ML-r2SCAN meta-GGA gives Ba$_{2}$VBi (space group No. 216) an ε′(633 nm) of 6.7.
ML-r2SCAN meta-GGA predicts that Sr2C3AuSb4 (space group P-4m2) has an ε′(633 nm) of 2.8.
ML-r2SCAN meta-GGA gives VNiB (space group No. 63) an ε′(633 nm) of 1.5.
ML-r2SCAN meta-GGA gives PtRh$_{2}$B$_{3}$ (space group No. 63) an ε′(633 nm) of 7.7.
ML-r2SCAN meta-GGA predicts that CuPdIn$_{2}$ (space group No. 63) has an ε′(633 nm) of -10.0.
ML-r2SCAN meta-GGA gives Zn$_{4}$CuSb (space group No. 12) an ε′(633 nm) of -17.3.
ML-r2SCAN meta-GGA gives Nb$_{3}$V$_{2}$Ag (space group No. 65) an ε′(633 nm) of -5.0.
ML-r2SCAN meta-GGA predicts that Y$_{8}$TeSn$_{4}$S$_{3}$ (space group No. 1) has an ε′(633 nm) of 4.7.
ML-r2SCAN meta-GGA gives LaMgCu (space group No. 162) an ε′(633 nm) of -9.3.
ML-r2SCAN meta-GGA gives Hf$_{2}$PtCu (space group No. 11) an ε′(633 nm) of -2.3.
ML-r2SCAN meta-GGA predicts that Ca$_{3}$AuPd$_{3}$ (space group No. 12) has an ε′(633 nm) of -3.1.
ML-r2SCAN meta-GGA gives Nb$_{5}$Ga$_{2}$C$_{2}$ (space group No. 58) an ε′(633 nm) of 4.5.